Estimates for ideal, clean interfaces

[surrogate r2SCAN+rVV10] Fm-3m ThP(100) on P-3m1 TiSe2(0001): ideal work of separation (W_sep) = 1.2 J/m2
[surrogate r2SCAN+rVV10] Fm-3m AcH2(110) on Fm-3m VN(100): ideal work of separation (W_sep) = 1.4 J/m2
[surrogate r2SCAN+rVV10] P63/mmc AlTi4N3(0001) on Pnma TiB(101): ideal work of separation (W_sep) = 4.6 J/m2
[surrogate r2SCAN+rVV10] Ru₅Si₃(010)/Ba₂SnO₄(001) (remark: this method failed a lab check: work of separation): ideal work of separation (W_sep) = 1.5 J/m2
[surrogate r2SCAN+rVV10] Pb(111)/VB(101) (CrB type) interface (remark: this method has passed no lab check, and failed one on pairs that react): separation work = 1.9 J/m2
[surrogate r2SCAN+rVV10] La₃TaO₇(001)/ZrMo₂O₈(001): ideal work of separation (W_sep) = 1.2 J/m2
[surrogate r2SCAN+rVV10] Pm-3n Cr3Si(111) on Fm-3m CaTe(100) (remark: this method failed a lab check: work of separation): ideal work of separation (W_sep) = 1.3 J/m2
[surrogate r2SCAN+rVV10] Pd₂Si(101̄0)/OsAl₂(001) (remark: this method failed a lab check: work of separation): ideal work of separation (W_sep) = 3.5 J/m2
[surrogate r2SCAN+rVV10] AgMg(110)/N-terminated Ta₂N(1̄21̄1) (ε-Fe2N type) interface (remark: this method has passed no lab check, and failed one on pairs that react): separation work = 2 J/m2
[surrogate r2SCAN+rVV10] Re(0001)/TaB(101) (CrB type) interface (remark: this method has passed no lab check, and failed one on pairs that react): separation work = 5.2 J/m2
[surrogate r2SCAN+rVV10] TiH₂(101)/KPrTe₂(0001) (remark: this method failed a lab check: work of separation): ideal work of separation (W_sep) = 0.3 J/m2
[surrogate r2SCAN+rVV10] Ce(001)/PbO(001) (litharge type) interface (remark: this method failed a lab check: a work of adhesion's change between two substrates): separation work = 0.7 J/m2
[surrogate r2SCAN+rVV10] HfC(100)/Cu₂ZnGeS₄(001) (remark: this method failed a lab check: work of separation): ideal work of separation (W_sep) = 1.2 J/m2
[surrogate r2SCAN+rVV10] HoAs(100)/Th(111): ideal work of separation (W_sep) = 1.8 J/m2
[surrogate r2SCAN+rVV10] SrPd₂(111)/Ru(101̄1): ideal work of separation (W_sep) = 2.8 J/m2
[surrogate r2SCAN+rVV10] P63/mcm Ti5Si3(10-10) on Pnnm Ti2Se(100): ideal work of separation (W_sep) = 3.3 J/m2
[surrogate r2SCAN+rVV10] ScPd₃(100)/NiSi₂(110): ideal work of separation (W_sep) = 3.3 J/m2
[surrogate r2SCAN+rVV10] P4/nmm CuMnAs(001) on I4/mmm Tb2O2Te(101) (remark: this method failed a lab check: work of separation): ideal work of separation (W_sep) = 1.4 J/m2
[surrogate r2SCAN+rVV10] Ti₂O(0001)/LuMg(111): ideal work of separation (W_sep) = 3.3 J/m2
[surrogate r2SCAN+rVV10] Mo(110)/ZnCN₂(110) (remark: this method failed a lab check: work of separation): ideal work of separation (W_sep) = 1.5 J/m2
[surrogate r2SCAN+rVV10] PbSe(100)/LaAsTe(101): ideal work of separation (W_sep) = 0.7 J/m2
[surrogate r2SCAN+rVV10] MoB(001)/Cu₂CdSnS₄(001) (remark: this method failed a lab check: work of separation): ideal work of separation (W_sep) = 1 J/m2
[surrogate r2SCAN+rVV10] ZrRh₃(110)/Si₃Ge(112) [diamond structure (110)] (remark: this method failed a lab check: work of separation): ideal work of separation (W_sep) = 4.6 J/m2
[surrogate r2SCAN+rVV10] Ir₃Ge₇(110)/GaSb(110) (remark: this method failed a lab check: work of separation): ideal work of separation (W_sep) = 1.6 J/m2
[surrogate r2SCAN+rVV10] Cu₂SiS₃(010)/MgCl₂(0001): ideal work of separation (W_sep) = 0.2 J/m2
[surrogate r2SCAN+rVV10] HfN(100)/V₃Ge(110): ideal work of separation (W_sep) = 4.4 J/m2
[surrogate r2SCAN+rVV10] Ni₂B(110)/Ni₃Sn₄(201̄): ideal work of separation (W_sep) = 3.3 J/m2
[surrogate r2SCAN+rVV10] LaGa₂(0001)/hexagonal BN(0001) (remark: this method failed a lab check: work of separation): ideal work of separation (W_sep) = 0.6 J/m2
[surrogate r2SCAN+rVV10] LaH₂(111)/BiF₃(101) (remark: this method failed a lab check: work of separation): ideal work of separation (W_sep) = 2.4 J/m2
[surrogate r2SCAN+rVV10] TiW(100) [bcc (100)]/GaSb(110) (remark: this method failed a lab check: work of separation): ideal work of separation (W_sep) = 2.7 J/m2
[surrogate r2SCAN+rVV10] Au(111)/Nb₃Te(111): ideal work of separation (W_sep) = 3.3 J/m2
[surrogate r2SCAN+rVV10] Co₂MnSn(100)/Ta₂Se(001): ideal work of separation (W_sep) = 1.6 J/m2